Within ML-r2SCANh, Ag7CuZn16La8O32 (I-42m) is found to have a volumetric mass density of 6.6 g/cm^3.
Within ML-DFT-r2SCAN, V2FeSr2TlO10 (#2) is found to have a volumetric mass density of 5.1 g/cm^3.
Within ML-r2SCAN+rVV10, Ni8Al5Y15Te8 (#183) is found to have a volumetric mass density of 5.9 g/cm^3.
Ho2CuHfO6 (P4/mmm) was studied in ML-DFT-r2SCAN, where its volumetric mass density equals 9.0 g/cm^3.